Predictions of a model fitted to DFT:

formula, space group, system, theory, remark, result
Ru(0001)/h-BN monolayer, -, -, ML-r²SCAN+rVV10, -, unrelaxed work of separation 0.46 J/m²
Er4Y3LaS12, "C2/c, No. 15", -, ML-hybrid DFT (HSE06), -, electronic permittivity 5.61
ZnRh4Sc3(01-15) slab, "R-3m, No. 166", -, ML-DFT (r2SCAN), -, work function 3.67 eV
In2PtLiSe4, "I-4, No. 82", -, ML-r²SCAN+rVV10, -, hole mass 1.90 m_e
AgRu2Ge, "P-1, No. 2", -, ML-DFT (r2SCAN), -, bulk modulus 180 GPa
Ta2PdTe6 bilayer, -, -, ML-r²SCAN+rVV10, this method failed a lab check, work of separation 0.352 J/m²
amorphous S0.52As0.31Te0.17, -, -, an ML model of a learned potential, -, density 3.58 g/cm³
crystalline WPtC2/a-Al2O3 interface, -, -, ML-DFT (r2SCAN), a learned potential made the glass, unrelaxed work of separation 1.22 J/m²
Ir3NiB3(11-20) slab, "R-3, No. 148", -, ML-DFT (r2SCAN), -, surface energy 2.05 J/m2
amorphous Zr72Ni28 oxynitride with 6% N, -, -, ML-r²SCAN+rVV10, a learned potential made the glass, Young's modulus 136 GPa
AgNa2PS4(1 2 0) slab, "Pmn2_1, No. 31", -, ML-r²SCAN+rVV10, -, ionization energy 4.90 eV
Mg6SeS5, C2/m, V on Mg's site, ML-r²SCAN with HSE06 band edges, further charges may be stable, transition level above valence band (+1/0) 1.52 eV
Pt2Sn3/c-BN(001) Schottky junction, -, -, ML-DFT (r2SCAN), -, interface energy 4.79 J/m²
YSbS4(1 0 1) slab, "I4_1/acd, No. 142", -, ML-DFT (r2SCAN), -, adsorption energy of Cl by r2SCAN -0.33 eV
Cu4Sr3Si4, "Immm, No. 71", -, ML-DFT (r2SCAN), -, phonon-limited resistivity at 300 K 27.8 μΩ cm
SnZnCu2SeS3, "P1, No. 1", fluorine substitutional on selenium, ML-hybrid DFT (HSE06), further charges may be stable, transition level above valence band (0/-1) 0.87 eV
NpO5As, "C2/c, No. 15", -, ML-DFT (r2SCAN), -, hole mass 9.8 m_e
Si3PtZn2, "P-3m1, No. 164", -, ML-DFT (r2SCAN), -, bulk modulus 118 GPa
Pd4Y3Sn, "Pm, No. 6", -, ML-DFT (r2SCAN), -, shear modulus 30.2 GPa
PtMn2Cr, "I4/mmm, No. 139", -, ML-DFT-PBEsol, -, formation energy -0.07 eV/atom
Mg8Ca4Sr9Ge12, "Pm, No. 6", -, ML-DFT (r2SCAN), -, predicted band gap 0.00 eV
In0.3125Ga0.6875As0.375Sb0.625–In0.625Al0.375As0.8125P0.1875 heterointerface grown on GaSb(001), -, -, ML-HSE06 + spin-orbit coupling, this method failed a lab check, electron barrier from the first layer into the second 0.09 eV
SiCPH3O3 bilayer, -, -, ML-r²SCAN+rVV10, this method failed a lab check, work of separation 0.160 J/m²
Sn4Rh8DyLi3, "P4/mmm, No. 123", -, ML-DFT (r2SCAN), -, formation energy -0.63 eV/atom